To the reader: each result here is what a machine-learned model estimates the named functional would give, not a calculation or measurement. Some random noise has been added.

Q: What is the ML-predicted HSE06 neutral binding energy (referenced to the two isolated neutral defects, positive if pairing is favoured) for Sn on the C sublattice in the first coordination shell of Br at a site normally held by C in diamond? A: -0.2 eV.
For Co(0001)/pseudobrookite-type Ta3N5(011) with 11.6 atoms/nm² of B between film and substrate (remark: not checked against measurements), the relaxed work of separation (cost per unit area of detaching the film, with the impurity on the more favourable face) at the ML-predicted r2SCAN level of theory is 2.5 J/m2.
The ML-predicted r2SCAN data give the work of separation for an overlayer of Sn(100) on Ti-ended Mn5Si3-type Ti5Si3(0001) with 1.4e15 Cl atoms per square centimetre at the buried interface (remark: not checked against measurements) as about 0.27 J/m².
Within the ML-predicted HSE06 approximation, the complex binding energy (sum of the two neutral formation energies minus that of the neutral pair) for an adsorbed Cr atom adjacent to the Sc-on-Mo substitution in monolayer MoS2 takes the value about 2.2 eV.
Note that the ML-predicted r2SCAN best-site segregation energy (interface minus semiconductor interior) for a single B atom replacing Si at the interface of Si(001) with an overlayer of amorphous Sc0.6La0.4O1.5 (remark: an idealized interface; a learned potential made the glass) is about -0.2 eV.
For the relaxed interfacial work of separation for Sb(0001) on PdCoO2(01-12) (delafossite structure) with H impurities at 2.5e14 cm⁻² trapped beneath the film (remark: this method has passed no lab check, and failed one on pairs that react), the ML-predicted r2SCAN+rVV10 value is 0.69 J/m².
